At the ML-r2SCAN+rVV10 level, amorphous B₀.₅₄Li₀.₃₇P₀.₀₉O₁.₂₂ (remark: a learned potential made the glass) shows a mass density ρ_m of 2.21 g/cc.